Output of a DFT surrogate for known or invented materials

We ran ML-r²SCAN on Hf2Nb in C2/m and found that its free-carrier plasma energy without interband screening is 4.0 eV.